The numbers that follow are not calculations or measurements: all are machine-learned estimates of what the specified method would give. Some random noise has been added.

For the Pt–Cl complex (Pt_i–Cl_i) in 3C-silicon carbide (F-43m), the binding energy (positive if they attract) (between neutral defects) expected from ML-estimated HSE06 hybrid DFT is 2.4 eV.
Turning to TaGe₂ on Ge (110) with an interstitial Sc atom at the interface (remark: an idealized interface), the ML-estimated r2SCAN meta-GGA interface segregation energy (referenced to the dopant inside the semiconductor, negative if the best interface site attracts it) amounts to -3.09 eV.
In the ML-estimated HSE06 hybrid DFT description of a Ba substitutional on Sn paired with a N substitutional on O (Ba_Sn–N_O) in α-tin monoxide (#129), the binding energy for neutral pair from neutral constituents (> 0 is attractive) is about -0.1 eV.
Estimated interfacial dopant segregation energy for Rh on Ge (001) with Sc at an interstitial site at the interface (remark: an idealized interface) (ML-estimated r2SCAN meta-GGA): -3.32 eV.
Note that the ML-estimated r2SCAN meta-GGA interfacial segregation energy (energy at the preferred interface site, taking the semiconductor interior as zero) for the LaGe/Si (110) interface with C at a site normally held by Si (remark: an idealized interface) is about -1.3 eV.
This section concerns an interface between a-Ga₂O₃ and Ge (001) containing one Li atom in an interstitial position (remark: an idealized interface; a learned potential made the glass), whose interface segregation energy (lowest-energy interface site minus semiconductor bulk site) in ML-estimated r2SCAN meta-GGA is -3.2 eV.
The complex binding energy (> 0 is attractive) for neutral defects that ML-estimated HSE06 hybrid DFT assigns to a pair made of an interstitial chlorine atom and a substitutional indium dopant in diamond cubic silicon (Fd-3m) is 0.8 eV.
Note that the ML-estimated HSE06 hybrid DFT binding energy (positive if they attract) (between neutral defects) for substitutional germanium next to substitutional strontium in Si-I is 0.2 eV.
This section concerns C at a site normally held by W adjacent to an added O atom on top of the layer in monolayer WSe₂ (remark: all defects neutral), whose pairwise binding energy in ML-estimated HSE06 hybrid DFT is about 1.21 eV.
For reference, the ML-estimated HSE06 hybrid DFT association energy for neutral defects (energy cost of separating the pair) for the complex formed by a H substitutional on Ge and an Y substitutional on Ge (HGe–YGe) in zinc blende SiGe (ordered alloy phase) is 3.0 eV.
Method: ML-estimated r²SCAN+rVV10; property: relaxed adhesion energy (work per area to split the interface, minimized over which surface keeps the impurity); structure: Ta₂C (011̄1) covered first with an amount of C equivalent to 0.80 ML and then with Ce (001) (remark: this method has passed no lab check, and failed one on pairs that react); value: 3.23 J m-2.
The segregation energy (energy change on moving the dopant from inside the semiconductor to its most stable interface site) obtained with ML-estimated r2SCAN meta-GGA for the Te_Ge substitutional defect at the interface of Mo₃Ge on Ge (111) (remark: an idealized interface) is -2.8 eV.
The table lists the ML-estimated HSE06 hybrid DFT attachment energy (one extra neutral interstitial joining a neutral cluster, positive if bound) for the C4V cluster in diamond cubic Si (Fd-3m) with interstitial Li attached as about 2.87 eV.
For reference, the ML-estimated HSE06 hybrid DFT binding energy (positive if they attract) (between neutral defects) for the Cuᵢ–Bi_Ge pair in zinc-blende SiGe (alloy in an ordered configuration) is about 0.1 eV.
Checked the ML-estimated HSE06 hybrid DFT sequential binding energy (energy with which the preformed neutral cluster holds one further neutral interstitial) for a vacancy decorated with one Sn on adjacent substitutional sites in diamond-cubic Ge (Fd-3m) with one Cr atom in an interstitial position attached and got 2.4 eV.
